None of the values below was calculated or measured; each is a machine-learned estimate of what the named method would yield. Some random noise has been added.

The interface segregation energy for interstitial gold at the interface between Ta2Co and Si(111) (remark: an idealized interface), according to ML-predicted DFT-r2SCAN, is about -2.4 eV.
The table lists the ML-predicted DFT-r2SCAN segregation energy (dopant energy at the best interface site minus that inside the semiconductor) for a single scandium interstitial at the plane of contact between HfB2 and Si(001) (remark: an idealized interface) as -0.3 eV.
ML-predicted DFT-r2SCAN predicts the solute segregation energy (energy with the dopant at its preferred interface site less that with it in the semiconductor) for the Zr (hcp)/Si(111) heterointerface hosting a single fluorine interstitial (remark: an idealized interface) to be about -3.2 eV.
What does ML-predicted DFT-r2SCAN give for the segregation energy per atom (most stable interface position minus a position inside the semiconductor) of an interface between Rh2Ge and Si(001) containing boron substituting for Si (remark: an idealized interface)? -0.32 eV.
If you need the segregation energy for the ZrSi (FeB type)/Ge(001) heterointerface hosting a single ruthenium interstitial (remark: an idealized interface), ML-predicted DFT-r2SCAN gives -3.05 eV.
Note on the copper interstitial at the interface of SiGe3(001) with an overlayer of Al0.7Ca0.3O1.35 (remark: an idealized interface; a learned potential made the glass): energy of segregation (dopant at the optimal interface site minus dopant in the semiconductor) with ML-predicted DFT-r2SCAN is -0.54 eV.
Within ML-predicted DFT-r2SCAN, the segregation energy (best interface site versus semiconductor bulk, negative values favour pile-up) for the PtGa2/SiGe(110) interface with a substitutional indium atom (remark: an idealized interface) comes to -1.1 eV.
Note that the ML-predicted DFT-r2SCAN segregation energy per atom (most stable interface position minus a position inside the semiconductor) for a single titanium interstitial where YSn3 meets SiGe(001) (remark: an idealized interface) is -1.27 eV.
